monoclinic NbAs₂(201̄)/orthorhombic K₂PtS₂(001) interface | ML-r2SCAN+rVV10 with HSE06 band edges (remark: this method failed a lab check) | n-type Schottky barrier 1.87 eV
InHg₂CsSe₄ in Cm | ML-r2SCAN+rVV10 (remark: without LO-TO splitting) | highest optical phonon frequency at Γ 236 cm⁻¹
In₀.₇₅Al₀.₁₂₅Ga₀.₁₂₅P–AlSb₀.₃₇₅As₀.₆₂₅ heterointerface (substrate: GaAs(001)) | ML-HSE06+SOC (remark: this method failed a lab check) | band offset VBM(In₀.₇₅Al₀.₁₂₅Ga₀.₁₂₅P) − VBM(AlAs₀.₆₂₅Sb₀.₃₇₅) -0.62 eV
amorphous SiO₂/HfO₂ with a mixed-oxide dipole layer (75% W, 25% Ba) | ML-r2SCAN (remark: a learned potential made the glass; this method failed a lab check; the HfO2 is largely crystalline) | gate threshold voltage shift -0.631 V
non-crystalline Zr₀.₈₇La₀.₁₃O₁.₆₅₉N₀.₁₈₄ | ML-r2SCAN (remark: a learned potential made the glass) | static dielectric constant ε_0 25.3
NbCoLa in Pnma | ML-HSE06 | estimated E_gap 0.00 eV
amorphous Zn82Ga18 oxide | ML-r2SCAN (remark: a learned potential made the glass) | static dielectric constant ε_0 12.0
Sn₂Pt₉Mg in P4/mmm | ML-r2SCAN | heat of formation -0.49 eV/atom
amorphous SiO₂/HfO₂ with a mixed-oxide dipole layer (75% Ti, 25% Dy) | ML-r2SCAN (remark: a learned potential made the glass; this method failed a lab check; the HfO2 is largely crystalline) | gate threshold voltage shift -0.125 V
Al₃Ca₂Ba in Cmmm | ML-r2SCAN | ω_p 4.31 eV
Am₂Si₂O₇ in Pm | ML-GW (G0W0 from r2SCAN) | estimated E_gap 2.90 eV
amorphous SiO₂/HfO₂ with a mixed-oxide dipole layer (50% Li, 50% Rb) | ML-r2SCAN (remark: a learned potential made the glass; this method failed a lab check; the HfO2 is largely crystalline) | gate threshold voltage shift -1.609 V
Gd₂Te₃ in Fddd | ML-r2SCAN+rVV10 | rigidity modulus 21.3 GPa
Sr(111) on Ga2O3(100) (β-gallia structure) | ML-r2SCAN+rVV10 with HSE06 band edges | n-type Schottky barrier -0.23 eV
V₃OF₅ in C2/m | ML-PBEsol+U | electronic contribution to the dielectric constant 5.68
Zn₅Cu₃(112) in P4/mmm | ML-r2SCAN | E_surf 1.22 J/m^2
non-crystalline (Ga₂O₃)₀.₂₉(SnO₂)₀.₂₉₇(SiO₂)₀.₂₄₅(MgO)₀.₁₆₈ | ML-r2SCAN+rVV10 (remark: a learned potential made the glass) | gravimetric density 4.80 g/cm³
monolayer PtSe2 on NiTe2 | ML-r2SCAN+rVV10 with HSE06 band edges (remark: this method failed a lab check) | n-type Schottky barrier 0.68 eV
Al₂InP₃ in Cc | ML-r2SCAN | electronic contribution to the dielectric constant 8.1
KTaO₃–LaScO₃ heterointerface (substrate: Ba₀.₅Ca₀.₅HfO₃(001)) | an ML model of a dielectric-dependent hybrid+SOC (remark: this method failed a lab check) | band offset VBM(KTaO₃) − VBM(LaScO₃) 0.13 eV
AlAgCu₆ in P6̄m2 | ML-r2SCAN | ω_p 7.37 eV
Si2Ti5B4C4 in R-3m | ML-r2SCAN | estimated E_gap 0.00 eV
TiLaRbO₄(001) in P4/nmm | ML-r2SCAN | E_vac − E_VBM 3.66 eV
non-crystalline (HfO₂)₀.₇₀₆(SrO)₀.₁₆(La₂O₃)₀.₀₇(BaO)₀.₀₆₄ | ML-r2SCAN+rVV10 (remark: a learned potential made the glass) | ΔE_form -3.67 eV/atom